Surrogate-model predictions

## film of YNiSb(110) on GeSe(001)
ML-estimated r²SCAN+rVV10 results
work of separation per unit area: 1.42 J m-2

## film of Ba2ZrO4(001) on Sr2TiO4(001)
ML-estimated r²SCAN+rVV10 results
work of separation per unit area: 0.68 J m-2

## film of PdAs2(110) on ZnTe(110)
ML-estimated r²SCAN+rVV10 results
remark: this method failed a lab check: work of separation
work of separation per unit area: 0.97 J m-2

## Ni(111) on a B-terminated ScB2(11−21) (aluminium diboride structure) substrate
ML-estimated r²SCAN+rVV10 results
remark: this method has passed no lab check, and failed one on pairs that react
interface separation energy: 4.97 J m-2

## P42/mnm TiO2(101) on Cmc21 Y3GaO6(110)
ML-estimated r²SCAN+rVV10 results
work of separation per unit area: 1.14 J m-2

## Pm-3m ScRh3(100) on Pm-3m Cu3Au(111)
ML-estimated r²SCAN+rVV10 results
work of separation per unit area: 3.54 J m-2

## film of β-W(100) on Ag(111)
ML-estimated r²SCAN+rVV10 results
work of separation per unit area: 3.26 J m-2

## film of Fe3Al(100) on SrCaSi(001)
ML-estimated r²SCAN+rVV10 results
remark: this method failed a lab check: work of separation
work of separation per unit area: 1.83 J m-2

## I4/m Zr5Te4(110) on Fm-3m ZrC(100)
ML-estimated r²SCAN+rVV10 results
work of separation per unit area: 1.21 J m-2

## film of Ba5Ta4O15(0001) on CdBr2(0001)
ML-estimated r²SCAN+rVV10 results
work of separation per unit area: 0.26 J m-2

## film of HoRh(110) on VB2(10-11)
ML-estimated r²SCAN+rVV10 results
work of separation per unit area: 3.3 J m-2

## film of Pd4S(100) on Au(111)
ML-estimated r²SCAN+rVV10 results
work of separation per unit area: 2.89 J m-2

## film of Ti3Al(10-10) on PbSe(110)
ML-estimated r²SCAN+rVV10 results
remark: this method failed a lab check: work of separation
work of separation per unit area: 2.24 J m-2

## Al(001) on an InTaO4(010) (wolframite structure) substrate
ML-estimated r²SCAN+rVV10 results
remark: this method failed a lab check: a work of adhesion's change between two substrates
interface separation energy: 1.68 J m-2

## film of MgB2(10-11) on CaH2(001)
ML-estimated r²SCAN+rVV10 results
remark: this method failed a lab check: work of separation
work of separation per unit area: 1.28 J m-2

## film of Cu2SiSe3(010) on La2Zr2O7(110)
ML-estimated r²SCAN+rVV10 results
work of separation per unit area: 0.95 J m-2

## Pm-3m CoAl(110) on Cc Ga2Se3(010)
ML-estimated r²SCAN+rVV10 results
remark: this method failed a lab check: work of separation
work of separation per unit area: 1.47 J m-2

## film of PbSe(110) on MgB4(101)
ML-estimated r²SCAN+rVV10 results
work of separation per unit area: 1.39 J m-2

## film of InTe(111) on IrO2(100)
ML-estimated r²SCAN+rVV10 results
work of separation per unit area: 1.91 J m-2

## film of HoRh(110) on CaF2(111)
ML-estimated r²SCAN+rVV10 results
remark: this method failed a lab check: work of separation
work of separation per unit area: 0.74 J m-2

## film of In(101) on MoB2(10-11)
ML-estimated r²SCAN+rVV10 results
work of separation per unit area: 2.63 J m-2

## film of ZrH2(101) on RuAl(100)
ML-estimated r²SCAN+rVV10 results
work of separation per unit area: 4.65 J m-2

## film of IrGe(001) on La4Ti3O12(01-12)
ML-estimated r²SCAN+rVV10 results
remark: this method failed a lab check: work of separation
work of separation per unit area: 1.19 J m-2

## film of Pd4S(110) on Mg(0001)
ML-estimated r²SCAN+rVV10 results
work of separation per unit area: 3.37 J m-2